Estimates from a network trained on simulations (not calculations).

formula & symmetry & case & method & remark & result \\
\hline
tetragonal MgRu$_{2}$As$_{2}$ & I4/mmm & - & ML-r²SCAN & - & intrinsic resistivity at 300 K 27.2 μΩ-cm \\
LaTiSbO6 & P-1 & - & ML-DD-r²SCANH with spin-orbit coupling & - & predicted E$_{g}$ 5.72 eV \\
Ge$_{24.8}$Ta$_{7.9}$Al$_{1.7}$O$_{53.2}$N$_{12.5}$ glass & - & - & ML-r²SCAN & a learned potential made the glass & form. energy -2.02 eV/atom \\
1L α-In$_{2}$Se$_{3}$ (octahedral In down) on a MoSi$_{2}$ (110) electrode & - & - & ML-r²SCAN+rVV10 with HSE06 band edges & this method failed a lab check & electron Schottky barrier -0.52 eV \\
Ba3MgSb2O9 & P63/mmc & K on Ba's site, in the growth that favours it most & ML-r²SCAN with HSE06 band edges & further charges may be stable & energy of defect formation with the Fermi level at the gap centre -0.10 eV \\
KTaO$_{3}$/Sr$_{0.5}$Pb$_{0.5}$HfO$_{3}$ heterojunction (substrate: SrTiO$_{3}$(001)) & - & - & an ML model of a dielectric-dependent hybrid + SOC & this method failed a lab check & ΔE$_{v}$ (first layer relative to the second layer) -1.17 eV \\
MnRu on amorphous HfO2 & - & - & ML-r²SCAN & a learned potential made the glass & unrelaxed work of separation 2.15 J m⁻² \\
BaCaSi & Pnma & - & ML-HSE06 & - & predicted E$_{g}$ 0.65 eV \\
orthorhombic RhPt$_{2}$ & Cmcm & (1 5 0)-oriented surface & ML-r²SCAN & - & work function Φ 5.34 eV \\
orthorhombic TiTa$_{2}$C & Cmmm & - & ML-r²SCAN & - & plasma frequency ω$_{p}$ 4.27 eV \\
Mg11Cu2Sb8 & P-1 & Sb vacancy & ML-r²SCAN with HSE06 band edges & further charges may be stable & E(0/1-) - E$_{VBM}$ 0.57 eV \\
orthorhombic ZnGeN$_{2}$ & Pna2$_{1}$ & (1 0 0)-oriented surface & ML-r²SCAN+rVV10 & - & ionization energy 5.62 eV \\
La$_{0.5}$Y$_{0.5}$Al$_{0.25}$Sc$_{0.75}$O$_{3}$/SrZrO$_{3}$ heterojunction (substrate: Y$_{0.5}$Bi$_{0.5}$LuO$_{3}$(001)) & - & - & an ML model of a dielectric-dependent hybrid + SOC & this method failed a lab check & ΔE$_{v}$ (first layer relative to the second layer) 0.56 eV \\
MoSi2 on Ge(001) & - & - & ML-r²SCAN & - & interface energy 1.88 J m⁻² \\
Te-Si glass (12 at.% Si, balance Te) & - & - & ML-r²SCAN+D3 & a learned potential made the glass & predicted E$_{g}$ (without band tails) 0.97 eV \\
Ca7Ge3N2 & Cmmm & - & ML-HSE06 & - & predicted E$_{g}$ 0.00 eV \\
amorphous SiO2/HfO2 with an oxide layer of Ta & - & - & ML-r²SCAN & a learned potential made the glass; this method failed a lab check; the HfO2 is largely crystalline & threshold-voltage change (ΔV$_{TH}$) -0.220 V \\
trigonal BaV$_{2}$O$_{6}$ & P$\bar{3}$1m & - & ML-PBEsol & - & bulk modulus B$_{0}$ 102 GPa \\
Sb$_{3}$Ca on amorphous Al$_{2}$O$_{3}$ & - & - & ML-r²SCAN & a learned potential made the glass & unrelaxed work of separation 1.20 J m⁻² \\
triclinic Sr$_{23}$CuW$_{7}$ReO$_{48}$ & P$\bar{1}$ & - & ML-DD-RSH-CAM with spin-orbit coupling & - & predicted E$_{g}$ 2.93 eV \\
Pt$_{2}$Ge$_{3}$ (100)/CeO$_{2}$ (111) stack & - & - & ML-r²SCAN+rVV10 & this method failed a lab check & work of separation per unit area 1.47 J m⁻² \\
largely disordered Zr3Pt on amorphous Al2O3 with 7 O/nm² between them & - & - & ML-r²SCAN & a learned potential made the glass; this method failed a lab check & effective work function of the metal on the dielectric 3.51 eV \\
C16H20MnHf2O18 & P-1 & - & ML-r²SCAN+U+rVV10 & - & effective mass (holes) 23.9 m₀ \\
(Ge$_{0.49}$Si$_{0.26}$Ti$_{0.25}$)O$_{2}$ glass & - & - & ML-r²SCAN+rVV10 & a learned potential made the glass & energy of formation from the elements -2.41 eV/atom \\